ML estimates for known or invented materials (not first-principles results).

Crystal; Symmetry; Case; Method; Migration energy barrier [eV]
Al4AsP3; P-43m; Al interstitial migration, ion charge: 3, path: the easiest; ML-HSE06 on a learned potential's paths; 1.33
In2Pb2As; P-4m2; In interstitial migration, path: the easiest; ML-r2SCAN+rVV10 on a learned potential's paths; 0.24
As; R-3m; As interstitial migration, path: the easiest; ML-r2SCAN+rVV10 on a learned potential's paths; 0.18
AgZn2InSe4; I-42m; Zn interstitial migration, ion charge: 1, path: the easiest; ML-HSE06 on a learned potential's paths; 0.70
SrPdAs; P-6m2; Sr diffusion via vacancies, path: the easiest; ML-r2SCAN+rVV10 on a learned potential's paths; 1.66
Sc2WB6; R-3m; B interstitial migration, path: the easiest; ML-r2SCAN on a learned potential's paths; 0.69
Ca3Zr2O7; I4/mmm; Ca interstitial migration, ion charge: 2, path: the easiest; ML-r2SCAN on a learned potential's paths; 0.90
Hg(NO3)2; Ccce; N diffusion via vacancies, ion charge: 3, path: the easiest; ML-r2SCAN on a learned potential's paths; 1.11